# Approximate values from a learned model for real and hypothetical materials (not first-principles results)

At the ML-HSE06 + spin-orbit coupling level, an In<sub>0.75</sub>Al<sub>0.25</sub>As<sub>0.125</sub>Sb<sub>0.875</sub>/Al<sub>0.4375</sub>In<sub>0.5625</sub>Sb heterostructure on a (001) InSb substrate (remark: this method failed a lab check) shows a valence band offset ΔE<sub>v</sub> (positive if lower in In<sub>0.5625</sub>Al<sub>0.4375</sub>Sb) of 0.0 eV.

According to ML-HSE06 + spin-orbit coupling, a GaSb<sub>0.875</sub>As<sub>0.125</sub>/GaP heterostructure on a (001) GaSb substrate (remark: this method failed a lab check) has a valence band offset ΔE<sub>v</sub> (positive if lower in GaP) of 0.4 eV.

At the ML-HSE06 + spin-orbit coupling level, a Ga<sub>0.875</sub>In<sub>0.125</sub>P/GaAs heterostructure on a (001) GaAs<sub>0.5625</sub>P<sub>0.4375</sub> substrate (remark: this method failed a lab check) shows a valence band offset ΔE<sub>v</sub> (positive if lower in GaAs) of -0.5 eV.

At the ML-HSE06 + spin-orbit coupling level, an AlSb/Mg<sub>0.6875</sub>Hg<sub>0.3125</sub>Se heterostructure on a (110) GaSb substrate (remark: this method failed a lab check) shows a valence band offset ΔE<sub>v</sub> (positive if lower in Hg<sub>0.3125</sub>Mg<sub>0.6875</sub>Se) of 1.4 eV.

At the ML-HSE06 + spin-orbit coupling level, a GaP<sub>0.5</sub>As<sub>0.5</sub>/GaAs heterostructure on a (001) In<sub>0.375</sub>Al<sub>0.625</sub>As substrate (remark: this method failed a lab check) shows a valence band offset ΔE<sub>v</sub> (positive if lower in GaAs) of -0.1 eV.

According to ML-HSE06 + spin-orbit coupling, a ZnTe/Hg<sub>0.6875</sub>Zn<sub>0.3125</sub>S<sub>0.375</sub>Te<sub>0.625</sub> heterostructure on a (001) GaAs<sub>0.125</sub>Sb<sub>0.875</sub> substrate (remark: this method failed a lab check) has a valence band offset ΔE<sub>v</sub> (positive if lower in Hg<sub>0.6875</sub>Zn<sub>0.3125</sub>S<sub>0.375</sub>Te<sub>0.625</sub>) of -0.1 eV.

According to ML-HSE06 + spin-orbit coupling, a MgTe/Mg<sub>0.875</sub>Cd<sub>0.125</sub>Te heterostructure on a (110) InSb substrate (remark: this method failed a lab check) has a valence band offset ΔE<sub>v</sub> (positive if lower in Cd<sub>0.125</sub>Mg<sub>0.875</sub>Te) of -0.1 eV.

At the ML-HSE06 + spin-orbit coupling level, In0.6875Ga0.3125As0.5625P0.4375/In0.375Ga0.625As on GaAs(001) (remark: this method failed a lab check) shows a valence band offset ΔE<sub>v</sub> (positive if lower in In<sub>0.375</sub>Ga<sub>0.625</sub>As) of -0.2 eV.

At the ML-HSE06 + spin-orbit coupling level, an In<sub>0.1875</sub>Al<sub>0.3125</sub>Ga<sub>0.5</sub>As/Ga<sub>0.75</sub>Al<sub>0.25</sub>As heterostructure on a (001) InP substrate (remark: this method failed a lab check) shows a valence band offset ΔE<sub>v</sub> (positive if lower in Al<sub>0.25</sub>Ga<sub>0.75</sub>As) of -0.1 eV.

According to ML-HSE06 + spin-orbit coupling, a Ga<sub>0.5</sub>In<sub>0.5</sub>Sb/Al<sub>0.125</sub>Ga<sub>0.875</sub>Sb heterostructure on a (001) InP substrate (remark: this method failed a lab check) has a valence band offset ΔE<sub>v</sub> (positive if lower in Ga<sub>0.875</sub>Al<sub>0.125</sub>Sb) of 0.2 eV.

According to ML-HSE06 + spin-orbit coupling, In0.1875Ga0.8125As/GaP0.5Sb0.5 on GaAs0.625P0.375(110) (remark: this method failed a lab check) has a valence band offset ΔE<sub>v</sub> (positive if lower in GaP<sub>0.5</sub>Sb<sub>0.5</sub>) of -0.3 eV.

According to ML-HSE06 + spin-orbit coupling, an Al<sub>0.25</sub>In<sub>0.75</sub>Sb/In<sub>0.6875</sub>Al<sub>0.25</sub>Ga<sub>0.0625</sub>As<sub>0.6875</sub>Sb<sub>0.3125</sub> heterostructure on a (001) InP<sub>0.75</sub>Sb<sub>0.25</sub> substrate (remark: this method failed a lab check) has a valence band offset ΔE<sub>v</sub> (positive if lower in In<sub>0.6875</sub>Al<sub>0.25</sub>Ga<sub>0.0625</sub>As<sub>0.6875</sub>Sb<sub>0.3125</sub>) of 0.6 eV.

According to ML-HSE06 + spin-orbit coupling, an Al<sub>0.4375</sub>In<sub>0.5625</sub>P/InP<sub>0.0625</sub>As<sub>0.9375</sub> heterostructure on a (001) InP substrate (remark: this method failed a lab check) has a valence band offset ΔE<sub>v</sub> (positive if lower in InAs<sub>0.9375</sub>P<sub>0.0625</sub>) of -0.6 eV.

At the ML-HSE06 + spin-orbit coupling level, an In<sub>0.125</sub>Al<sub>0.6875</sub>Ga<sub>0.1875</sub>As<sub>0.5625</sub>P<sub>0.4375</sub>/GaSb<sub>0.3125</sub>As<sub>0.6875</sub> heterostructure on a (001) GaSb substrate (remark: this method failed a lab check) shows a valence band offset ΔE<sub>v</sub> (positive if lower in GaAs<sub>0.6875</sub>Sb<sub>0.3125</sub>) of -0.6 eV.

According to ML-HSE06 + spin-orbit coupling, a Ga<sub>0.5</sub>In<sub>0.5</sub>As/In<sub>0.25</sub>Al<sub>0.1875</sub>Ga<sub>0.5625</sub>As<sub>0.875</sub>Sb<sub>0.125</sub> heterostructure on a (001) GaAs substrate (remark: this method failed a lab check) has a valence band offset ΔE<sub>v</sub> (positive if lower in In<sub>0.25</sub>Al<sub>0.1875</sub>Ga<sub>0.5625</sub>As<sub>0.875</sub>Sb<sub>0.125</sub>) of 0.0 eV.

According to ML-HSE06 + spin-orbit coupling, an AlSb<sub>0.75</sub>As<sub>0.25</sub>/AlSb<sub>0.9375</sub>As<sub>0.0625</sub> heterostructure on a (001) InAs substrate (remark: this method failed a lab check) has a valence band offset ΔE<sub>v</sub> (positive if lower in AlAs<sub>0.0625</sub>Sb<sub>0.9375</sub>) of -0.1 eV.

According to ML-HSE06 + spin-orbit coupling, In0.375Al0.125Ga0.5As0.9375Sb0.0625/In0.1875Ga0.8125Sb on InP0.9375Sb0.0625(110) (remark: this method failed a lab check) has a valence band offset ΔE<sub>v</sub> (positive if lower in In<sub>0.1875</sub>Ga<sub>0.8125</sub>Sb) of -0.8 eV.

At the ML-HSE06 + spin-orbit coupling level, a Ga<sub>0.5</sub>In<sub>0.5</sub>Sb/InP heterostructure on a (001) InP substrate (remark: this method failed a lab check) shows a valence band offset ΔE<sub>v</sub> (positive if lower in InP) of 1.4 eV.

According to ML-HSE06 + spin-orbit coupling, a Ga<sub>0.375</sub>Al<sub>0.625</sub>As/GaP<sub>0.1875</sub>As<sub>0.8125</sub> heterostructure on a (001) InP substrate (remark: this method failed a lab check) has a valence band offset ΔE<sub>v</sub> (positive if lower in GaAs<sub>0.8125</sub>P<sub>0.1875</sub>) of -0.3 eV.

According to ML-HSE06 + spin-orbit coupling, an Al<sub>0.125</sub>In<sub>0.875</sub>P/Al<sub>0.25</sub>Ga<sub>0.75</sub>As<sub>0.625</sub>Sb<sub>0.375</sub> heterostructure on a (001) In<sub>0.25</sub>Al<sub>0.75</sub>As substrate (remark: this method failed a lab check) has a valence band offset ΔE<sub>v</sub> (positive if lower in Al<sub>0.25</sub>Ga<sub>0.75</sub>As<sub>0.625</sub>Sb<sub>0.375</sub>) of -0.8 eV.

According to ML-HSE06 + spin-orbit coupling, an In<sub>0.125</sub>Al<sub>0.875</sub>As<sub>0.75</sub>P<sub>0.25</sub>/GaP heterostructure on a (001) GaAs<sub>0.3125</sub>Sb<sub>0.6875</sub> substrate (remark: this method failed a lab check) has a valence band offset ΔE<sub>v</sub> (positive if lower in GaP) of -0.4 eV.

At the ML-HSE06 + spin-orbit coupling level, GaAs0.3125Sb0.6875/Al0.5625Ga0.4375As0.125Sb0.875 on GaSb(001) (remark: this method failed a lab check) shows a valence band offset ΔE<sub>v</sub> (positive if lower in Al<sub>0.5625</sub>Ga<sub>0.4375</sub>As<sub>0.125</sub>Sb<sub>0.875</sub>) of 0.3 eV.

According to ML-HSE06 + spin-orbit coupling, a CdTe/Hg<sub>0.6875</sub>Cd<sub>0.125</sub>Mg<sub>0.1875</sub>S<sub>0.0625</sub>Te<sub>0.9375</sub> heterostructure on a (001) CdTe substrate (remark: this method failed a lab check) has a valence band offset ΔE<sub>v</sub> (positive if lower in Hg<sub>0.6875</sub>Cd<sub>0.125</sub>Mg<sub>0.1875</sub>S<sub>0.0625</sub>Te<sub>0.9375</sub>) of -0.2 eV.

At the ML-HSE06 + spin-orbit coupling level, InN/Al0.375Ga0.625N on GaN(0001) (remark: this method failed a lab check) shows a valence band offset ΔE<sub>v</sub> (positive if lower in Al<sub>0.375</sub>Ga<sub>0.625</sub>N) of 1.1 eV.